Task: estimate the ML-HSE06 result for a (1-10) slab of Ca$_{2}$Ti$_{2}$GaRu$_{2}$O$_{12}$ (P1, triclinic) (from the bulk band edges).
Answer: ionization potential (IP) 6.62 eV

Task: estimate the ML-r2SCAN result for a (510) slab of Sr$_{8}$PtTi$_{2}$O$_{14}$ (C2, monoclinic) (from the bulk band edges).
Answer: ionization potential (IP) 3.94 eV

Q: What does ML-HSE06 give for a (11-24) slab of BiYMoO$_{6}$ (P-31c, trigonal) (from the bulk band edges)?
A: The ionization potential (IP) is 6.35 eV.

Task: estimate the ML-HSE06 result for a (116) slab of GaAl$_{2}$As$_{3}$ (I-4m2, tetragonal) (from the bulk band edges).
Answer: ionization potential (IP) 5.62 eV

Task: estimate the ML-r2SCAN result for a (103) slab of ScSbS$_{3}$ (Pnma, orthorhombic) (from the bulk band edges).
Answer: ionization potential (IP) 5.87 eV

Q: What does ML-HSE06 give for a (310) slab of Si$_{5}$As$_{2}$ (C2/m, monoclinic) (from the bulk band edges)?
A: The ionization potential (IP) is 5.16 eV.

Task: estimate the ML-r2SCAN+rVV10 result for a (10-1) slab of BiSbSe$_{3}$ (P2$_{1}$/m, monoclinic) (from the bulk band edges).
Answer: ionization potential (IP) 5.31 eV

Task: estimate the ML-HSE06 result for a (011) slab of BiTaS$_{4}$ (Ibca, orthorhombic) (from the bulk band edges).
Answer: ionization potential (IP) 6.09 eV

Task: estimate the ML-r2SCAN+rVV10 result for the (010) surface of K2ZnCl4 (Pna21) (from the bulk band edges).
Answer: ionization potential (IP) 6.94 eV

Task: estimate the ML-r2SCAN+rVV10 result for a (010) slab of Ce$_{2}$EuSi$_{2}$S$_{8}$ (Cc, monoclinic) (from the bulk band edges).
Answer: ionization potential (IP) 4.26 eV

Q: What does ML-r2SCAN give for a (001) slab of YHfZrCuN$_{4}$ (Cmcm, orthorhombic) (from the bulk band edges)?
A: The ionization potential (IP) is 3.78 eV.

Task: estimate the ML-HSE06 result for a (01-1) slab of Ca$_{2}$CdO$_{3}$ (P-1, triclinic) (from the bulk band edges).
Answer: ionization potential (IP) 5.19 eV

Q: What does ML-HSE06 give for a (210) slab of NaBa$_{3}$AsO$_{6}$ (F-43m, cubic) (from the bulk band edges)?
A: The ionization potential (IP) is 4.24 eV.

Q: What does ML-HSE06 give for a (001) slab of CuAl$_{2}$AsSe$_{2}$ (I-4m2, tetragonal) (from the bulk band edges)?
A: The ionization potential (IP) is 5.35 eV.

Q: What does ML-HSE06 give for a (001) slab of calcium magnesium orthosilicate (CaMgSiO$_{4}$) (P1, triclinic) (from the bulk band edges)?
A: The ionization potential (IP) is 7.29 eV.

Q: What does ML-HSE06 give for the (001) surface of Ti2P2O7 (C2/c) (from the bulk band edges)?
A: The ionization potential (IP) is 5.70 eV.